Neural-network predictions for possibly hypothetical materials (not simulated directly):

ML-HSE06 predicts that a Se-on-In antisite in BaCaIn2HgSe6 (C2, #5) (remark: further charges may be stable) has a transition level above valence band (0/-1) of 1.02 eV. ML-r2SCAN with HSE06 band edges gives Pm substituting for Cu in Cu2Cr2GeO6 (C2/m, #12) (remark: further charges may be stable; 4f levels left out) a transition level above valence band (0/-1) of 2.86 eV. ML-r2SCAN with HSE06 band edges gives Al substituting for Ge in sodium orthogermanate (P-1, #2) (remark: further charges may be stable) a transition level above valence band (0/-1) of 2.44 eV. ML-HSE06 gives a F-site vacancy in SrYF5 (C2/c, #15) (remark: further charges may be stable) a transition level above valence band (0/-1) of 8.44 eV.